Machine-learning estimates, not calculations

m-hafnia, $\mathrm{Al_{Hf}}$–$\mathrm{Sr_{Hf}}$ center; estimated HSE06 (remark: shallow levels aren't counted); transition level below conduction band (-1/-3) 3.71 eV
hexagonal La2O3 (P-3m1), I on O's site next to Sr on La's site; ML-predicted HSE06 (remark: shallow levels aren't counted); transition level below conduction band (+2/0) 4.21 eV
4H-SiC (P63mc), interstitial F next to interstitial Si; ML-predicted HSE06 (remark: shallow levels aren't counted); transition level below conduction band (+1/0) 0.57 eV
alpha-quartz silica (P3$_{2}$21), $\mathrm{Hf_{Si}}$–$\mathrm{P_{O}}$ center; estimated HSE06 (remark: shallow levels aren't counted); transition level below conduction band (+5/+4) 7.42 eV
monoclinic gallium(III) oxide, $\mathrm{Ta_{Ga}}$–$\mathrm{Zr_{Ga}}$ center; ML-HSE06 (remark: shallow levels aren't counted); transition level below conduction band (+3/+2) 1.21 eV